# Neural-network predictions

When YSe on GaAs(110) is calculated with ML-r²SCAN with HSE06 band edges (remark: this method failed a lab check), the E<sub>c</sub> − E<sub>F</sub> at the interface is 0.77 eV. We ran ML-r²SCAN on the As–Yb antisite pair in YbAsO<sub>4</sub> in C2/c (charge: 0) and found that its close anti-site pair energy is 4.47 eV. We ran ML-r²SCAN+rVV10 on amorphous Ga-Zn-O (cation ratio Ga:Zn = 57:43) (remark: a learned potential made the glass) and found that its density ρ is 5.28 g/cm3. When the point defect Zn<sub>Sc</sub> in Sc<sub>2</sub>(CN<sub>2</sub>)<sub>3</sub> in R-3c is calculated with ML-HSE06 (remark: further charges may be stable), the (1-/0) CTL above the VBM is 0.64 eV. We ran ML-r²SCAN+rVV10 on Bi7Sb3Mo4O26 in Imm2 and found that its predicted bandgap is 0.68 eV. We ran ML-r²SCAN+rVV10 on Sr2PtMg6 in P-3m1 and found that its formation enthalpy is -0.25 eV per atom. When VZnPt2N4 in P4/mmm is calculated with ML-r²SCAN, the Drude plasma frequency is 4.36 eV. When the junction between β-Al<sub>1.25</sub>Ga<sub>0.75</sub>O<sub>3</sub> and β-Ga<sub>2</sub>O<sub>3</sub> (substrate: β-Al<sub>1.5</sub>In<sub>0.5</sub>O<sub>3</sub>(010)) is calculated with an ML model of a dielectric-dependent hybrid+SOC (remark: this method failed a lab check), the band offset VBM(β-Al<sub>1.25</sub>Ga<sub>0.75</sub>O<sub>3</sub>) − VBM(β-Ga<sub>2</sub>O<sub>3</sub>) is -0.07 eV.